Approximate values: calculated results with some random noise added.

The short answer is that the approximate hybrid DFT (HSE06) impurity transfer energy from bulk GaAs to bulk In0.25Ga0.75As for zinc sitting on gallium or indium sites where the In0.25Ga0.75As layer meets the underlying GaAs(001) (1.56×10¹⁴ per cm²) is -0.02 eV.
For a system consisting of carbon sitting on arsenic or phosphorus sites where the In0.5Ga0.5P layer meets the underlying GaAs(001) (1.56×10¹⁴ per cm²), the approximate DFT (r2SCAN) impurity transfer energy from bulk GaAs to bulk In0.5Ga0.5P is about 0.26 eV.
Method: approximate DFT (r2SCAN); property: partition energy ΔE_part (Si0.5Ge0.5 − Si); structure: bismuth substituted for germanium or silicon at the interface of Si0.5Ge0.5 grown on Si(110) (1.19×10¹⁴ per cm²) (remark: the alloy is an ordered stand-in); value: -0.04 eV.
The approximate hybrid DFT (HSE06) result for the partition energy ΔE_part (Si0.75Ge0.25 − Si) of Sb in place of Ge or Si at the interface of Si0.75Ge0.25 on Si(001) (1.69×10¹⁴ per cm²) (remark: the alloy is an ordered stand-in) is about -0.03 eV.
Checked the approximate DFT (r2SCAN) partition energy ΔE_part (Si0.5Ge0.5 − Si) for phosphorus substituted for germanium or silicon at the interface of Si0.5Ge0.5 grown on Si(001) (1.69×10¹⁴ per cm²) (remark: the alloy is an ordered stand-in) and got about 0.2 eV.
